As on S's site in Sr2Bi2S5 in P-3m1 (in the growth that favours it most) was studied in ML-r2SCAN+rVV10 with HSE06 band edges (remark: further charges may be stable), where its formation energy with Fermi level in mid gap equals 0.95 eV.
Within ML-r2SCAN+rVV10 with HSE06 band edges, a magnesium vacancy defect (Vac_Mg) in Mg2HgZnTe4 in I-4 (under the most favorable growth conditions for the defect) (remark: further charges may be stable) is found to have a formation energy with Fermi level in mid gap of 1.09 eV.
A lithium substitutional on tin (Li_Sn) in MgBeSn2P4 in I-4 (under the most favorable growth conditions for the defect) was studied in ML-r2SCAN with HSE06 band edges (remark: further charges may be stable), where its formation energy with Fermi level in mid gap equals 2.10 eV.
Ca on Zn's site in Ca4ZnGe2N6 in Fddd (in the growth that favours it most) was studied in ML-r2SCAN with HSE06 band edges (remark: further charges may be stable), where its formation energy with Fermi level in mid gap equals 1.16 eV.
Within ML-r2SCAN with HSE06 band edges, an oxygen vacancy defect (Vac_O) in C3H5BrN2O in P2_1/c (under the most favorable growth conditions for the defect) (remark: further charges may be stable) is found to have a formation energy with Fermi level in mid gap of 0.96 eV.
Te on Se's site in Ag3TaTe2Se2 in Cmm2 (in the growth that favours it most) was studied in ML-r2SCAN with HSE06 band edges (remark: further charges may be stable), where its formation energy with Fermi level in mid gap equals 0.05 eV.
A zinc substitutional on gallium (Zn_Ga) in ordered Ga0.75Al0.25N in Pm (under the most favorable growth conditions for the defect) was studied in ML-r2SCAN with HSE06 band edges (remark: further charges may be stable), where its formation energy with Fermi level in mid gap equals 1.34 eV.
A calcium substitutional on germanium (Ca_Ge) in germanium disulfide in I-42d (under the most favorable growth conditions for the defect) was studied in ML-r2SCAN with HSE06 band edges (remark: further charges may be stable), where its formation energy with Fermi level in mid gap equals 2.25 eV.
A chromium substitutional on phosphorus (Cr_P) in neodymium metaphosphate in P2_1/m (under the most favorable growth conditions for the defect) was studied in ML-r2SCAN with HSE06 band edges (remark: further charges may be stable), where its formation energy with Fermi level in mid gap equals 1.16 eV.
Within an ML model of the study of a defect (r2SCAN, against HSE06's band edges), a gallium substitutional on nitrogen (Ga_N) in aluminum nitride in P6_3mc (remark: further charges may be stable) is found to have a defect's formation energy in mid-gap, under the growth that favours it of 6.94 eV.
Interstitial H in LuNbO4 in P2/c (in the growth that favours it most) was studied in ML-r2SCAN with HSE06 band edges (remark: further charges may be stable), where its formation energy with Fermi level in mid gap equals 0.59 eV.
Within an ML model of the study of a defect (r2SCAN, against HSE06's band edges), hydrogen at an interstitial site (H_i) in YBiAlRhO6 in P-1 (remark: further charges may be stable) is found to have a defect's formation energy in mid-gap, under the growth that favours it of 1.48 eV.
Interstitial Al in GaCuHgSnSe4 in I-4 was studied in an ML model of the study of a defect (r2SCAN, against HSE06's band edges) (remark: further charges may be stable), where its defect's formation energy in mid-gap, under the growth that favours it equals 2.10 eV.
A nitrogen substitutional on sulfur (N_S) in RhSbS3 in Pnma (under the most favorable growth conditions for the defect) was studied in ML-r2SCAN with HSE06 band edges (remark: further charges may be stable), where its formation energy with Fermi level in mid gap equals 2.64 eV.
Antisite tellurium on the indium sublattice (Te_In) in BeInAlTe4 in I-4 (under the most favorable growth conditions for the defect) was studied in ML-r2SCAN with HSE06 band edges (remark: further charges may be stable), where its formation energy with Fermi level in mid gap equals 1.38 eV.
A platinum substitutional on aluminum (Pt_Al) in YAl3N4 in Cm was studied in an ML model of the study of a defect (r2SCAN, against HSE06's band edges) (remark: further charges may be stable), where its defect's formation energy in mid-gap, under the growth that favours it equals 4.23 eV.
Within ML-r2SCAN+rVV10 with HSE06 band edges, a tin substitutional on antimony (Sn_Sb) in ordered In0.5Al0.5Sb in R3m (under the most favorable growth conditions for the defect) (remark: further charges may be stable) is found to have a formation energy with Fermi level in mid gap of 0.24 eV.
Within an ML model of the study of a defect (r2SCAN, against HSE06's band edges), a vanadium substitutional on copper in Cu2HgGeTeS3 in Cm (remark: further charges may be stable) is found to have a defect's formation energy in mid-gap, under the growth that favours it of 1.57 eV.
O vacancy in RaTiO3 in Amm2 was studied in an ML model of the study of a defect (r2SCAN, against HSE06's band edges, with one trapped carrier's self-interaction removed) (remark: further charges may be stable), where its defect's formation energy in mid-gap, under the growth that favours it equals -2.42 eV.
A Sc-on-Hg substitution in Ca<sub>6</sub>Hg<sub>2</sub>MgSe<sub>6</sub>Te<sub>3</sub> in No. 74 was studied in an ML model of the study of a defect (r2SCAN, against HSE06's band edges) (remark: further charges may be stable), where its defect's formation energy in mid-gap, under the growth that favours it equals 0.62 eV.
Within ML-r2SCAN+rVV10 with HSE06 band edges, Cl on S's site in BaS3 in P-421m (in the growth that favours it most) (remark: further charges may be stable) is found to have a formation energy with Fermi level in mid gap of 1.05 eV.
Within ML-r2SCAN with HSE06 band edges, a nitrogen substitutional on oxygen (N_O) in Li6Er(ClO3)3 in P2_1/c (under the most favorable growth conditions for the defect) (remark: further charges may be stable) is found to have a formation energy with Fermi level in mid gap of 4.16 eV.
Interstitial nitrogen (N_i) in C12H14N4S2 in P-1 (under the most favorable growth conditions for the defect) was studied in ML-r2SCAN with HSE06 band edges (remark: further charges may be stable), where its formation energy with Fermi level in mid gap equals 2.61 eV.
A vanadium substitutional on zinc in ordered ZnTe0.25Se0.75 in R3m (under the most favorable growth conditions for the defect) was studied in ML-r2SCAN+rVV10 with HSE06 band edges (remark: further charges may be stable), where its formation energy with Fermi level in mid gap equals 1.21 eV.
A fluorine substitutional on oxygen (F_O) in HfH2TeO6 in P1 (under the most favorable growth conditions for the defect) was studied in ML-r2SCAN with HSE06 band edges (remark: further charges may be stable), where its formation energy with Fermi level in mid gap equals 0.45 eV.
A calcium vacancy defect (Vac_Ca) in Ag2Ca3H8 in C2/m (under the most favorable growth conditions for the defect) was studied in ML-r2SCAN with HSE06 band edges (remark: further charges may be stable), where its formation energy with Fermi level in mid gap equals 2.41 eV.
An aluminum substitutional on magnesium (Al_Mg) in rubidium magnesium fluoride in P6_3/mmc (under the most favorable growth conditions for the defect) was studied in ML-r2SCAN with HSE06 band edges (remark: further charges may be stable), where its formation energy with Fermi level in mid gap equals -1.61 eV.
Within ML-r2SCAN with HSE06 band edges, a nitrogen substitutional on silicon (N_Si) in calcium magnesium metasilicate in C2/c (under the most favorable growth conditions for the defect) (remark: further charges may be stable) is found to have a formation energy with Fermi level in mid gap of 5.09 eV.
Within ML-r2SCAN with HSE06 band edges, an arsenic substitutional on gallium (As_Ga) in Sr3Ga2O6 in I4/mmm (under the most favorable growth conditions for the defect) (remark: further charges may be stable) is found to have a formation energy with Fermi level in mid gap of 0.54 eV.
An arsenic substitutional on selenium (As_Se) in MgBe3Se4 in P-4m2 was studied in an ML model of the study of a defect (r2SCAN, against HSE06's band edges) (remark: further charges may be stable), where its defect's formation energy in mid-gap, under the growth that favours it equals 0.65 eV.
An indium substitutional on cadmium (In_Cd) in ordered CdTe0.875Se0.125 in F-43m (under the most favorable growth conditions for the defect) was studied in ML-r2SCAN+rVV10 with HSE06 band edges (remark: further charges may be stable), where its formation energy with Fermi level in mid gap equals -0.15 eV.
Within ML-r2SCAN with HSE06 band edges, a dysprosium substitutional on scandium (Dy_Sc) in Ca4ScO4N in I4/mmm (under the most favorable growth conditions for the defect) (remark: further charges may be stable) is found to have a formation energy with Fermi level in mid gap of 0.09 eV.